Surrogate-model predictions

The 1NN complex of the Al-on-La substitution with B on the La sublattice in hexagonal La2O3 was studied in surrogate HSE06, where its binding energy (positive if they attract) (Al_La(-1) + B_La(-3) → Al_La–B_La(-4)) equals 0.28 eV.
A V_Zr vacancy beside beryllium substituting for zirconium in monoclinic ZrO2 was studied in surrogate HSE06 (remark: shallow levels aren't counted), where its 0/-1 level relative to the VBM equals 1.6 eV.
Within ML-predicted HSE06, the first-neighbour pair formed by one Si atom in place of a host Ge atom and a single Na interstitial in diamond-cubic Ge (space group Fd-3m) is found to have a binding energy (positive if they attract) (Fermi level at mid-gap) of -0.01 eV.
A pair made of a F interstitial and a vanadium interstitial in 4H-SiC (space group P63mc) was studied in ML-predicted HSE06 hybrid DFT (remark: shallow levels aren't counted), where its transition level above valence band (0/-1) equals 2.76 eV.
A nearest-neighbor pair of interstitial Ni and a Be atom at an interstitial site in theta-Al2O3 was studied in ML-estimated HSE06, where its pair binding energy (Be_i(+2) + Ni_i(+1) → Be_i–Ni_i(+3)) equals -1.06 eV.
Nb on Hf's site next to Ni on Hf's site in monoclinic HfO2 was studied in ML-HSE06, where its neutral complex dissociation energy equals 2.59 eV.
Within ML-estimated HSE06, Cd substituting for Cu paired with an extra, interstitial Cl atom in cuprite Cu2O is found to have a binding energy (positive if they attract) (Cd_Cu(+1) + Cl_i(0) → Cd_Cu–Cl_i(+1)) of 0.3 eV.
Within ML-r2SCAN, Mg migration by the vacancy mechanism in C (space group Fd-3m) (diamond-cubic, on C's site, paired with a vacancy of C, charge -2) is found to have a diffusion barrier of 7.65 eV.
Within surrogate HSE06, a complex of beryllium at a tin site and phosphorus on the tin site in rutile SnO2 (remark: shallow levels aren't counted) is found to have a ε(+2/+1) referenced to the valence band edge of 0.35 eV.
The +1 state of interstitially diffusing I in Sc2O3 (bixbyite) was studied in estimated r2SCAN, where its energy barrier for diffusion (excluding formation) equals 1.53 eV.
Within estimated HSE06, the O_i defect in the first coordination shell of an extra Be atom between lattice sites in wurtzite GaN is found to have a neutral complex dissociation energy of 3.99 eV.
Within estimated r2SCAN, Se migration by the interstitial mechanism in Si3N4 (space group P63/m) (β-phase, charge -2) is found to have a diffusion barrier of 0.2 eV.
A complex of Al on the Zr site and Zn at a Si site in ZrSiO4 (space group I41/amd) was studied in surrogate HSE06, where its energy released by the reaction Al_Zr(0) + Zn_Si(+1) → Al_Zr–Zn_Si(+1) equals 1.01 eV.
A nearest-neighbor pair of a Cu_i interstitial and a V_Ga vacancy in zinc-blende GaSb was studied in estimated HSE06 (remark: shallow levels aren't counted), where its -1/-2 level below the conduction band minimum equals 0.6 eV.
C_Te with a neighbouring V_Te in charge state -2 in zinc-blende ZnTe was studied in ML-r2SCAN, where its kinetic barrier to long-range diffusion equals 2.16 eV.
A vacancy left by a missing O atom next to Sn substituting for Si in alpha-quartz SiO2 was studied in surrogate HSE06 (remark: shallow levels aren't counted), where its ε(+2/0) referenced to the valence band edge equals 2.13 eV.